| crystal | symmetry | system | functional | remark | result |
|---|---|---|---|---|---|
| PbGa₂UCl₈ | #10 | - | ML-r²SCAN+rVV10 | - | estimated band gap 0.9 eV |
| H impurity in Ni at T = 850 K | - | - | ML-DFT-r2SCAN | - | free energy of grain boundary segregation -0.3 eV |
| Ga2SeO | P-3m1 | - | ML-r²SCAN+rVV10 | without LO-TO splitting | top zone-centre optical mode 523 1/cm |
| LaₓY₁₋ₓScO₃ (x = 0.5)–KTaO₃ heterointerface (substrate: BiScO₃(001)) | - | - | an ML model of a dielectric-dependent hybrid + SOC | this method failed a lab check | conduction band lineup (second layer measured from the first layer) -2.5 eV |
| Hf₂N₂Se | #164 | Se_N center | ML-DD-RSH-CAM | further charges may be stable | (-/0) charge transition level above the VBM 1.7 eV |
| amorphous Y52Sc48 oxide | - | - | ML-DFT-r2SCAN | a learned potential made the glass | zero-frequency dielectric constant 19 |
| HgGa₂GeAs₄(0 1 0) | #31 | - | ML-DFT-r2SCAN | - | specific surface energy 0.4 J m⁻² |
| Mg9Si2Sb2As3 | R-3m | - | ML-DFT-r2SCAN | - | free-carrier plasma frequency 1.9 eV |
| Sr₃ScInSb₄ | #19 | - | ML-DFT-r2SCAN | - | estimated band gap 0.9 eV |
| CsLi₃Br₄ | #149 | - | ML-r²SCAN+rVV10 | - | formation energy per atom -1.8 eV atom⁻¹ |
| LaInO₃–BaₓCa₁₋ₓHfO₃ (x = 0.5) heterointerface (substrate: K₀.₅Ag₀.₅TaO₃(001)) | - | - | an ML model of a dielectric-dependent hybrid + SOC | this method failed a lab check | valence band lineup (first layer measured from the second layer) 0.7 eV |
| MgFeB₁₄ | #156 | N_B center | ML-r²SCAN with HSE06 band edges | further charges may be stable | (-/0) charge transition level above the VBM 1.5 eV |